Estimates from a network trained on simulations for known or invented materials:

- Ba3AlP3 in P41212, #92: ML-r²SCAN+rVV10 distance to the next conduction band 0.08 eV
- Ni4Pt5Ge4 in I4/m, #87: ML-DFT (r2SCAN) states at the Fermi level 0.458 per eV per atom
- CeFe6Al6 in Immm: ML-DFT (r2SCAN) states at Fermi level 0.564 per eV per atom
- Ca2MgSbSi in P2221, #17: ML-r²SCAN+rVV10 lowest plasmon 12.7 eV